Approximate values from a learned model.

| Compound | Method | Grain-boundary segregation free energy ΔG_seg [eV] |
|---|---|---|
| In in the Al matrix (T = 500 K) | ML-r²SCAN | -0.51 |
| I in the Al matrix (T = 550 K) | ML-r²SCAN | -1.79 |
| In in Ni at 400 K | ML-r²SCAN | -0.74 |
| Tl in Pt at 400 K | ML-r²SCAN | -0.49 |
| P in Cu at 700 K | ML-r²SCAN | -0.85 |
| F in Au at 450 K | ML-r²SCAN | -0.49 |
| Tl in the Co matrix (T = 650 K) | ML-r²SCAN | -0.92 |
| Cd in the Pd matrix (T = 400 K) | ML-r²SCAN | -0.17 |
| La in Rh at 700 K | ML-r²SCAN | -1.80 |
| La in the Ni matrix (T = 550 K) | ML-r²SCAN | -2.20 |
| Br dissolved in Co (hcp) at 700 K | ML-r²SCAN | -1.10 |
| V in the Al matrix (T = 600 K) | ML-r²SCAN | -0.22 |
| I in the Cu matrix (T = 750 K) | ML-r²SCAN | -1.27 |
| Na in the Al matrix (T = 700 K) | ML-r²SCAN | -0.77 |
| Au in Cu at 650 K | ML-r²SCAN | -0.33 |
| Te in the Al matrix (T = 500 K) | ML-r²SCAN | -1.09 |